Estimated by a model fitted to DFT

compound, method, remark, interface separation energy [J/m²]
Ti6Ge5(010)/LuRh2(100) interface, ML-r2SCAN+rVV10, -, 3.9
InP(100)/CrSBr(001) interface, ML-r2SCAN+rVV10, -, 0.2
PdCoO2(01-15)/ScAl3(111) interface, ML-r2SCAN+rVV10, -, 3.7
Ag(100)/ZrH2(101) interface, ML-r2SCAN+rVV10, -, 1.9
Fe3O4(111)/MgSiAs2(100) interface, ML-r2SCAN+rVV10, this method failed a lab check: work of separation, 1.8
NaCl(100)/In4Se3(010) interface, ML-r2SCAN+rVV10, -, 0.2
TmAu(110)/c-BN(100) interface, ML-r2SCAN+rVV10, this method failed a lab check: work of separation, 2.6
Sr(0001)/NdBO3(011) interface, ML-r2SCAN+rVV10, this method failed a lab check: work of separation, 1.1